Estimated by a model fitted to DFT

{"formula": "4H-silicon carbide", "sg": "P63mc, #186", "case": "interstitial Mn diffusion, q=0", "xc": "ML-predicted HSE06", "migration barrier [eV]": 2.27}
{"formula": "tetragonal zirconium dioxide", "sg": "P42/nmc, #137", "case": "interstitial Cd diffusion, q=+2", "xc": "estimated HSE06", "migration barrier [eV]": 1.79}